Surrogate-model predictions for known or invented materials

## AgAs4AuSe3SO in P21
ML-r2SCAN meta-GGA results
linear pressure coefficient of Eg: -83 meV/GPa

## BaGe6N8 in Imm2
ML-r2SCAN meta-GGA results
electron effective mass including polaronic renormalisation: 1.6 mₑ

## Li2SrPbO4 in I-42m, F_O center
ML-r2SCAN, against HSE06's band edges results
distance of the deepest charge transition level from the closer band edge: 0.9 eV

## Dy6NiZn5 in Cmmm
ML-r2SCAN meta-GGA results
product of resistivity and electron mean free path along the most favourable axis: 15 ×10⁻¹⁶ Ω m²

## Ca2ScZrBi4 in P2/m
ML-r2SCAN meta-GGA results
volume-specific absorption cross-section σ_abs/V of a small sphere in H₂O (400–700 nm): 16 μm²/μm³

## Ba4Nb2SO12 in R3m, at 300 K
ML-r2SCAN meta-GGA results
median relaxation time τ of the heat carriers: 6 ps

## La2AgInSe5 in Cmc21
ML-r2SCAN + SOC results
r2SCAN-calculated gap including spin-orbit effects: 1.1 eV

## AsBrO2F6 in P-3m1
ML-r2SCAN+rVV10 results
vibrational contribution to the free energy at 50 K: 61 meV atom⁻¹

## Zr4GaAsN2 in P-6m2
ML-r2SCAN meta-GGA results
second-order elastic constant C11: 270 GPa

## ScSnAsSe in P3m1
ML-r2SCAN+rVV10 results
estimated hydrostatic deformation potential of the lowest direct gap (dE/d ln V): 3.3 eV

## V3Cu4Ni8 in Pm-3m
ML-r2SCAN meta-GGA results
total DOS at the Fermi energy: 0.8 per eV per atom

## C9H11FP2O5 in P21
ML-r2SCAN+rVV10 shifted to the HSE06 gap results
n(0): 1.7

## NdTmS3 in Cm
ML-r2SCAN meta-GGA results
crystal binding energy relative to isolated atoms: 5.8 eV atom⁻¹

## ScYPd4 in F-43m
ML-r2SCAN meta-GGA results
unscreened Drude plasma frequency ħω_p: 3.5 eV

## Gd2CuReO4Te in P212121
ML-HSE06 hybrid DFT results
estimated fundamental gap including spin–orbit effects: 1.7 eV

## Ti2O3(SO4) in Ibam
ML-r2SCAN meta-GGA results
linear birefringence: 0.20